# Approximate values from a learned model (not calculations)

ML-r2SCAN run on V3SiB26Rh24 (I41/amd) finished: plasmonic FOM (−Re ε/Im ε) at 633 nm = 0.01
ML-r2SCAN run on Sr2Cu5Al5 (Amm2) finished: C12 = 47 GPa
ML-r2SCAN+U and HSE06 run on NiO7P2 (No. 4) finished: maximum TSM electromechanical coupling k² = 2.6 %
ML-r2SCAN run on AlCa2O6Pu (No. 166) finished: bulk modulus of elasticity = 152 GPa
ML-r2SCAN run on C5Mo3TaVY2 (No. 58) finished: SOC-corrected cohesive energy = 6.78 eV/atom
ML-r2SCAN run on Co3Ge4InSr2 (No. 115) finished: reflectance at 550 nm = 46.2 %
ML-r2SCAN+rVV10 and r2SCAN run on Bi2CdSe4 (No. 160) finished: ⟨ħω_LO⟩ = 17.6 meV
ML-r2SCAN+U run on As3Mo2NaO13 (No. 29) finished: estimated direct band gap deformation potential ∂Eg,dir/∂ln V = 0.27 eV